Provenance: each value below was estimated by a machine-learned model emulating the named method, and none was calculated or measured. Some random noise has been added.

Next is a single Si atom replacing O directly beside the Ni_Al substitutional defect in Al2O3 (R-3c), where ML-HSE06 puts the defect binding energy (pair and separate parts all uncharged, positive means bound) at about 4.4 eV.
For the Mn interstitial trapped by the Be3V complex in Si, the neutral-interstitial binding energy at the ML-HSE06 level of theory is 2.17 eV.
At the ML-r2SCAN+rVV10 level, the relaxed film-substrate work of separation for a film of Ta(110) on N-ended Ta2N(-12-11) (ε-Fe2N structure) with 7.8e14 C atoms per square centimetre at the interface (remark: this method has passed no lab check, and failed one on pairs that react) is 4.4 J/m2.
In the case of the complex formed when H at an interstitial site joins a single In3V defect in silicon (remark: all defects neutral), the stepwise interstitial binding energy from ML-HSE06 is 2.3 eV.
Next is the Ti interstitial and Li at an interstitial site on neighbouring sites in Si, where ML-HSE06 puts the complex binding energy (sum of the two neutral formation energies minus that of the neutral pair) at 0.9 eV.
Note on the nearest-neighbour pair of F on the Si sublattice and Pt substituting for Si in silicon: neutral complex binding energy with ML-HSE06 is about 2.58 eV.
For a system consisting of a single Nb atom replacing B as a nearest neighbour of an extra Na atom between lattice sites in bulk hexagonal BN, the ML-HSE06 neutral-state binding energy is 1.74 eV.
ML-HSE06 puts the neutral complex binding energy for the first-neighbour pair formed by the S-on-O substitution and substitutional S on the O site in In2O3 (Ia-3) at 0.0 eV.
For the association energy (energy released on pairing, with all species neutral) of the nearest-neighbour configuration of one Fe atom in an interstitial position and Re on the B sublattice in zinc-blende BAs, ML-HSE06 yields about 0.7 eV.
Entry for the In(101)/B-ended aluminium diboride-type VB2(0001) junction incorporating Cl impurities at 1.2e15 cm⁻² (remark: this method has passed no lab check, and failed one on pairs that react): ML-r2SCAN+rVV10 work of separation = 0.37 J/m2.
Entry for Au(001) deposited over S impurities at 1.1e15 cm⁻² on CaMoO4(001) (scheelite structure) (remark: not checked against measurements): ML-r2SCAN relaxed separation work = 0.1 J/m2.
For reference, the ML-r2SCAN dopant segregation energy (best interface site relative to the semiconductor interior, negative if the interface is preferred) for one Cu atom in an interstitial position located at the Ge(001)/Er3Si5 (AlB2 type with ordered vacancies) boundary (remark: an idealized interface) is -2.54 eV.
The ML-r2SCAN value of the interfacial dopant segregation energy for a single Bi atom replacing Si at the interface of SiGe(110) with an overlayer of W (remark: an idealized interface) is -0.9 eV.
For H substituting for P and a single H interstitial in adjacent positions in the zinc-blende InP lattice (remark: all defects neutral), the pair binding energy at the ML-HSE06 level of theory is 2.0 eV.
ML-HSE06 predicts the neutral-pair binding energy for a complex of one Sc atom in an interstitial position and one Cl atom in place of a host O atom at nearest-neighbour separation in litharge-type SnO to be -0.13 eV.
Property: binding energy; system: the first-neighbour pair formed by the Ni_Si substitutional defect and substitutional Ni on the Si site in Si (remark: all defects neutral); ML-HSE06 value: 0.5 eV.
Checked the ML-HSE06 pairwise binding energy for the P-on-Se substitution immediately neighbouring one Na atom in an interstitial position in bulk 2H-WSe2 (remark: all defects neutral) and got 1.6 eV.
